Predictions of a model fitted to DFT for real and hypothetical materials.

crystal, symmetry, case, functional, remark, result
NaCr5Se8, C2/m, -, ML-r²SCAN, -, formation enthalpy -0.9 eV/atom
Tb3Al, #221, -, ML-r²SCAN, -, shear modulus μ 34 GPa
Mo2IrPt, Pcca, -, ML-r²SCAN, -, Drude plasma energy ħΩ_p 5.7 eV
TcSn2Pt(112) surface, #129, -, ML-r²SCAN, -, vacuum work function 4.5 eV
Zr2GeSi, P21/m, (100) surface, an ML model of the study of adsorption in HSE06+D4 (starting from r2SCAN's structures), -, CO adsorption energy (HSE06+D4) -1.5 eV
amorphous Sb18Ge5As51S26, -, -, an ML model of a learned potential, -, mass density 4.4 g/cm3
Cmce LaOS(110) on Fm-3m CeO2(110), -, -, ML-r2SCAN+rVV10 with HSE06 band edges, -, valence band offset ΔEv (positive if lower in CeO2) 2.4 eV
Zr(10-10)/single-layer WS2 junction, -, -, ML-r2SCAN+rVV10 with HSE06 band edges, this method failed a lab check, Ec − EF at the interface 0.8 eV
glassy (SiO2)0.584(SrO)0.335(La2O3)0.081, -, -, ML-HSE, a learned potential made the glass, predicted Eg including tail states 5.5 eV
Rb2Ca7Nb2In4Ni2, #5, -, ML-r2SCAN+rVV10, -, shear modulus μ 11 GPa
Ba2CaSb2, #14, W substituting for Sb (W_{Sb}), ML-r2SCAN+rVV10 with HSE06 band edges, further charges may be stable, (+/0) thermodynamic transition level above the valence band edge 0.6 eV
vanadium, #194, dilute Ir solute, ML-r²SCAN, -, heat of solution ΔH_sol from the pure element -1.9 eV
Cs4CrCo3AgCl15(30-1) surface, #5, from the bulk band edges, ML-r2SCAN+U+rVV10, -, ionization potential (IP) 6.5 eV
K2CaP2O6, #12, -, ML-r²SCAN, -, hole effective mass mp* 1.8 mₑ
A15 Mo3Ir, -, -, ML-r²SCAN, -, Drude plasma energy ħΩ_p 4.4 eV
Sr2MoO3F4, Cc, at 300 K, ML-r²SCAN, -, phonon thermal conductivity of the isotopically pure crystal 1.2 W/mK
Rb3Nb2SbO6F6, #13, -, ML-r²SCAN, -, ε(0) 24
HfPd on amorphous SiO2, -, -, ML-r²SCAN, a learned potential made the glass, rigid work of separation 1.9 J m⁻²
amorphous Ti0.9P0.1O2.05/4H-SiC heterojunction, -, -, ML-r2SCAN with hybrid band edges, a learned potential made the glass; this method failed a lab check, CBO (Ti0.9P0.1O2.05 minus 4H-SiC) -0.2 eV
Zn2Co3AlS8, #215, at T = 300 K, ML-r²SCAN, -, phonon thermal conductivity of the isotopically pure crystal 23 W/mK
Na4Hg4TeSe4S, P3, -, ML-HSE06 with spin-orbit coupling, -, predicted band gap Eg 1.1 eV
Sr0.5Pb0.5HfO3/AgTaO3 (substrate: SrZrO3(001)), -, -, an ML model of a dielectric-dependent hybrid with spin–orbit coupling, this method failed a lab check, conduction band offset ΔEc (positive if lower in Sr0.5Pb0.5HfO3) -1.2 eV
"Ba2SnO4(001) [I4/mmm] covered by CdSnAs2(110) [I-42d], lattice match 2", -, -, ML-r2SCAN+rVV10 with HSE06 band edges, -, valence band offset ΔEv (positive if lower in Ba2SnO4) 2.1 eV
Cr2BrCl3F8, #63, -, ML-r2SCAN+rVV10, -, Drude plasma energy ħΩ_p 2.1 eV